{"formula": "Nd3YV4S12", "sg": "No. 96", "case": "at 300 K", "xc": "ML-r2SCAN+rVV10", "thermal diffusivity of the lattice [mm²/s]": 0.93}